{"compound": "CuMg", "space_group": "No. 123", "system": "(110) surface plane", "method": "an ML model of the study of adsorption in HSE06 (starting from r2SCAN's structures)", "HSE06-calculated sulfur adsorption energy ΔE_S [eV]": -1.87}
{"compound": "Fe₂NiGa", "space_group": "No. 2", "system": "(11̄1) surface plane", "method": "ML-RPBE", "E_ads of OH (RPBE) [eV]": -0.28}
{"compound": "Rh17In4Te4", "space_group": "I4/m", "system": "(110) surface", "method": "ML-RPBE", "Ead of C using RPBE [eV]": 1.97}
{"compound": "CsIn₃S₅", "space_group": "No. 62", "system": "(100) surface plane", "method": "ML-RPBE", "Ead of H using RPBE [eV]": 0.86}
{"compound": "NiPdSr₄", "space_group": "No. 12", "system": "(100) surface plane", "method": "ML-r2SCAN", "ΔE_F* (r2SCAN) [eV]": -3.16}
{"compound": "Ti₅Si₅Se₄S", "space_group": "No. 85", "system": "(001) surface plane", "method": "ML-r2SCAN", "ΔE_F* (r2SCAN) [eV]": 0.45}
{"compound": "Zr₃SiC", "space_group": "No. 221", "system": "(211) surface plane", "method": "ML-RPBE", "Ead of Cl using RPBE [eV]": -2.63}
{"compound": "LiTi₂CO₂", "space_group": "No. 123", "system": "(110) surface plane", "method": "ML-r2SCAN", "ΔE_F* (r2SCAN) [eV]": -1.74}
{"compound": "MnSi₂", "space_group": "No. 225", "system": "(110) surface plane", "method": "ML-RPBE", "Ead of N using RPBE [eV]": -0.37}
{"compound": "InTi₃N₂", "space_group": "No. 194", "system": "(0001) surface plane", "method": "ML-RPBE", "Ead of H using RPBE [eV]": -1.18}
{"compound": "CaFe₅P₃", "space_group": "No. 63", "system": "(010) surface plane", "method": "an ML model of the study of adsorption in HSE06+D4 (starting from r2SCAN's structures)", "HSE06+D4 adsorption energy of hydrogen [eV]": -0.56}
{"compound": "ordered Sn₀.₇₅Ge₀.₂₅", "space_group": "No. 122", "system": "(112) surface plane", "method": "an ML model of the study of adsorption in HSE06 (starting from r2SCAN's structures)", "HSE06-calculated chlorine adsorption energy ΔE_Cl [eV]": -0.87}